# Neural-network predictions for real and hypothetical materials

glassy FeCoNbB (atomic ratio Fe:Co:Nb:B = 66:13:12:9)
functional: ML-r2SCAN
remark: a learned potential made the glass; the modulus is about 15% above a fully relaxed glass's
Young's modulus: 152 GPa

Si–Ta–La–O–N glass (16.7 at.% Si, 13.1 at.% Ta, 2.9 at.% La, 61.3 at.% O and 6.1 at.% N)
functional: ML-r²SCAN+rVV10
remark: a learned potential made the glass
Young's modulus: 80 GPa

Si25.9Al6.9Zr1.7O65.5 glass
functional: ML-r²SCAN+rVV10
remark: a learned potential made the glass
Young's modulus: 72 GPa

Si26.7P4.4Na1.7Ba1O66.2 glass
functional: ML-r²SCAN+rVV10
remark: a learned potential made the glass
Young's modulus: 58 GPa

melt-quenched amorphous La-Hf-Zr-Si-O (cation ratio La:Hf:Zr:Si = 52:22:21:5)
functional: ML-r²SCAN+rVV10
remark: a learned potential made the glass
Young's modulus: 100 GPa

Li25.3Zr20.7O54 glass
functional: ML-r²SCAN+rVV10
remark: a learned potential made the glass
Young's modulus: 105 GPa

Hf20.3Si7.2Al6.9O65.5 glass
functional: ML-r²SCAN+rVV10
remark: a learned potential made the glass
Young's modulus: 129 GPa

GeSiTeS glass (atomic ratio Ge:Si:Te:S = 8:3:50:39)
functional: ML-r²SCAN+rVV10
remark: a learned potential made the glass
Young's modulus: 17.1 GPa